Estimated by a model fitted to DFT

ML-estimated HSE06 predicts that Ag on Hf's site next to B on Hf's site in polar orthorhombic HfO2 (remark: shallow levels aren't counted) has a ε(0/-1) above the valence band maximum of 1.05 eV.
ML-estimated HSE06 gives one As atom in place of a host O atom in the first coordination shell of Cl substituting for O in monoclinic ZrO2 (remark: shallow levels aren't counted) a ε(+6/+4) above the valence band maximum of 1.67 eV.
ML-predicted HSE06 predicts that substitutional Si on the O site adjacent to the Li_Ge substitutional defect in quartz-type GeO2 (remark: shallow levels aren't counted) has a position of the +5/+4 level above the VBM of 0.37 eV.
estimated HSE predicts that a complex of substitutional vanadium and substitutional Te in silicon (Si) has a complex binding energy for (Te_Si-vanadium_Si)^1+ formed from Te_Si^1+ + vanadium_Si^0 (energy cost of separating the pair) of 1.53 eV.